Estimated by a model fitted to DFT

{"compound": "GaP", "system": "Mo in interstitial configuration carrying total charge +1, zinc-blende", "method": "ML-predicted r2SCAN", "activation energy for migration [eV]": 1.08}
{"compound": "zinc-blende InP", "system": "interstitial Au with charge +1", "method": "ML-predicted r2SCAN", "long-range migration barrier [eV]": 0.61}
{"compound": "cuprite Cu2O", "system": "Ta in interstitial configuration in charge state +3", "method": "surrogate r2SCAN", "diffusion barrier [eV]": 0.8}
{"compound": "ZnSe", "space_group": "F-43m", "system": "Te_Se-V_Se pair in charge state +2, zinc-blende", "method": "ML-r2SCAN", "hopping barrier for long-range diffusion [eV]": 1.76}